These calculated values have been blurred a little, so none is exact.

Next is magnesium sitting on aluminum or gallium sites where the Al0.25Ga0.75As layer meets the underlying GaAs(001) (0.78×10¹⁴ cm⁻²), where approximate r²SCAN puts the segregation energy from bulk GaAs at about 0.04 eV.
According to approximate r²SCAN, the lowest calculated energy vs. the NN pair (charge 0, separation 3.23 Å) for Si-site B paired with antisite O on the N sublattice in disilicon dinitride oxide (Si2N2O) (Cmc2_1, #36) equals about 1.10 eV.
In the case of hexagonal Si3N4 (10-10) on a SnTe (111) substrate, the work of separation from approximate r²SCAN+rVV10 is 1.31 J/m^2.
Note that the approximate r²SCAN E_seg at the most stable site for the Co host with H solute at T = 550 K is about -0.15 eV.
For reference, the approximate r²SCAN binding energy for Si_Ga[1+] + Zn_Ga[1−] → (Si_Ga-Zn_Ga)[0] (energy cost of separating the pair) for Ga-site Si paired with Ga-site Zn in monoclinic gallium(III) oxide is about 0.47 eV.
Note on the a-HfO2/crystalline Nb3TiN4 interface (remark: a learned potential made the glass): unrelaxed W_sep with approximate r²SCAN is 2.37 J/m^2.
